The following values are all machine-learning estimates of the named functional's results, rather than calculations or measurements. Some random noise has been added.

Modelling CuZn(110) in contact with wurtzite-type GaN(10-10) across an interface containing 9.1 atoms/nm² of H (remark: not checked against measurements) with ML-r2SCAN, one finds that the relaxed separation energy per unit area is 0.8 J/m2.
The table lists the ML-HSE06 defect binding energy (pair and separate parts all uncharged, positive means bound) for the nearest-neighbour configuration of the Ni-on-In substitution and one Se atom in place of a host O atom in bixbyite In2O3 as about 0.99 eV.
The dopant segregation energy (positive if the dopant prefers the semiconductor interior to every interface site) for the Zn interstitial located at the Si(110)/Ir boundary (remark: an idealized interface), according to ML-r2SCAN, is about -2.24 eV.
The ML-HSE06 value of the binding energy (neutral pair relative to its separate neutral parts, positive if bound) for interstitial Pt adjacent to the Mn-on-Si substitution in silicon is 2.8 eV.
At the ML-r2SCAN level, the energy of segregation (dopant at the optimal interface site minus dopant in the semiconductor) for Ga on the Ge sublattice sitting between the IrGe (MnP type) film and the Ge(110) surface (remark: an idealized interface) is -0.58 eV.
Result for a single O interstitial in the interfacial region of amorphous Ga2O3/Si(001) (remark: an idealized interface; a learned potential made the glass), ML-r2SCAN level, segregation energy (final minus initial energy as the dopant leaves the semiconductor interior for the best interface site): -1.4 eV.
This section concerns wurtzite ZnO with interstitial Al sitting right next to the Bi-on-Zn substitution, whose neutral-pair binding energy in ML-HSE06 is 0.22 eV.
Using ML-HSE06, we find that the defect-defect binding energy for one Zr atom in an interstitial position and the Si-on-O substitution side by side in ZrO2 (remark: all defects neutral) is about 2.5 eV.
Applied to the first-neighbour pair formed by H occupying one O site and Pd on the In sublattice in In2O3, ML-HSE06 gives the binding energy (drop in energy from two distant neutral defects to one neutral pair) as -0.1 eV.
If ML-r2SCAN is used for a layer of Au(111) on a substrate of SnO2(110) (rutile structure) with Si at a dose of 1.0e15 cm^-2 sandwiched between them (remark: not checked against measurements), the resulting work of separation after relaxation is 1.26 J/m2.
For a system consisting of a defect pair in ZnTe with the B interstitial next to an extra Ta atom between lattice sites (remark: all defects neutral), the ML-HSE06 defect-pair binding energy is 2.49 eV.
Evaluating the neutral-pair binding energy for a single N interstitial in the first coordination shell of the vanadium-on-Si substitution in Si2N2O (Cmc21) with ML-HSE06 gives 4.65 eV.
ML-HSE06 puts the neutral complex binding energy for a complex of Si occupying one Ge site and Li at an interstitial site at nearest-neighbour separation in Ge at 0.21 eV.
